Learned estimates of DFT results for possibly hypothetical materials

At the ML-r2SCAN+rVV10 level, Zn(0001) on a La-terminated La2SiO5(010) (X1 oxyorthosilicate type) substrate shows a film–substrate separation of 2.41 Å.

According to ML-r2SCAN+rVV10, CuAu(101) on a Ga2O3(01−12) (corundum structure) substrate has a film–substrate separation of 2.04 Å.

According to ML-r2SCAN+rVV10, W(110) on an IrO2(110) (rutile type) substrate has a film–substrate separation of 1.35 Å.

According to ML-r2SCAN+rVV10, Cd(0001) on a CaSnO3(001) (orthorhombic perovskite type) substrate has a film–substrate separation of 2.30 Å.

According to ML-r2SCAN+rVV10, Sr(111) on CdF2(111) (fluorite structure) has a film–substrate separation of 1.41 Å.

At the ML-r2SCAN+rVV10 level, Rh(111) on a V-terminated VB2(0001) (aluminium diboride type) substrate shows a film–substrate separation of 2.11 Å.

At the ML-r2SCAN+rVV10 level, Ni(001) on a MgTiO3(0001) (ilmenite type) substrate shows a film–substrate separation of 1.95 Å.

According to ML-r2SCAN+rVV10, Sr(001) on B-ended ScB2(11−21) (aluminium diboride structure) has a film–substrate separation of 1.80 Å.